Estimates for ideal, clean interfaces

At the estimated r2SCAN+rVV10 level, I4/mcm CuAl2(211) on Pm-3m SrHg(111) shows a work of separation of 1.7 J/m². According to estimated r2SCAN+rVV10, 1T'-MoTe2(001) on top of Cs2ZrCl6(111) (remark: this method failed a lab check: work of separation) has a work of separation of 0.2 J/m². According to estimated r2SCAN+rVV10, TiRe(100) on top of Mn2Au(001) has a work of separation of 4.4 J/m². According to estimated r2SCAN+rVV10, Pm-3m NiAl(110) on I-42d SiO2(100) (remark: this method failed a lab check: work of separation) has a work of separation of 2.2 J/m². According to estimated r2SCAN+rVV10, LaBi(100) on top of tetragonal ZrO2(101) (remark: this method failed a lab check: work of separation) has a work of separation of 0.9 J/m². According to estimated r2SCAN+rVV10, InGaN2(010) [wurtzite (10-10)] on top of ZnO(10-10) has a work of separation of 3.3 J/m². At the estimated r2SCAN+rVV10 level, NiSb(10-10) on top of WC(10-10) shows a work of separation of 1.4 J/m². According to estimated r2SCAN+rVV10, YGe3(010) on top of GaSe(0001) (P6_3/mmc) (remark: this method failed a lab check: work of separation) has a work of separation of 1 J/m².